Surrogate-model predictions for real and hypothetical materials (not first-principles results):

| Compound | Theory | Interfacial dipole shift [eV] |
|---|---|---|
| Ru(10-11) [P6_3/mmc] on top of BaMoO4(101) [I4_1/a] | ML-r2SCAN+rVV10 | 2.8 |
| Ni3Sn4(001) [C2/m] on top of AlInAs2(100) [P-4m2] [zincblende (110)] | ML-r2SCAN+rVV10 | -0.2 |
| Cu3Sn(100) [Pmmn] on top of Cu2CdSnTe4(101) [I-42m] | ML-r2SCAN+rVV10 | 0.0 |
| Ni3Ge(110) [Pm-3m] on top of BN(110) [F-43m] | ML-r2SCAN+rVV10 | -0.8 |
| ScPO4(110) [I4_1/amd] on top of KNdS2(10-14) [R-3m] | ML-r2SCAN+rVV10 | 0.8 |
| Fm-3m LiBr(110) on Pm-3m LaAlO3(110), fit 2 | ML-r2SCAN+rVV10 | 0.1 |
| Pm-3m SrHg(100) on I-42d CuGaS2(103), fit 2 | ML-r2SCAN+rVV10 | -2.0 |
| PtO2(010) [Pnnm] on top of BaCu2S2(001) [Pnma] | ML-r2SCAN+rVV10 | 2.6 |
| Ta2GaC(0001) [P6_3/mmc] on top of BaSe(100) [Fm-3m], coincidence cell 2 | ML-r2SCAN+rVV10 | 2.9 |
| Ti2AlN(10-10) [P6_3/mmc] on top of Ca2PI(10-14) [R-3m] | ML-r2SCAN+rVV10 | 1.1 |
| CuBSe2(110) [I-42d] on top of SiO2(001) [I-42d], coincidence cell 3 | ML-r2SCAN+rVV10 | -2.3 |
| I4mm BaSrTi2O6(100) [perovskite (110)] on Fm-3m PbS(100) | ML-r2SCAN+rVV10 | 0.0 |
| Bi4Si3O12(110) [I-43d] on top of WO3(001) [P4/nmm] | ML-r2SCAN+rVV10 | -0.6 |
| Ba3P4(010) [Fdd2] on top of CsF(100) [Fm-3m] | ML-r2SCAN+rVV10 | 1.7 |
| HoAuSn(100) [F-43m] on top of Lu2SiO5(10-1) [C2/c] | ML-r2SCAN+rVV10 | 0.4 |
| BaZrN2(001) [P4/nmm] on top of GeTe(100) [Fm-3m] | ML-r2SCAN+rVV10 | -2.1 |